ML-r2SCAN+rVV10 gives PSe2 [C2] (T/K = 300) a heat capacity weighted anharmonic linewidth percent of frequency of 2.85.
ML-r2SCAN gives WTa2Sr4O12 [R3m] (T/K = 300) a heat capacity weighted anharmonic linewidth percent of frequency of 3.97.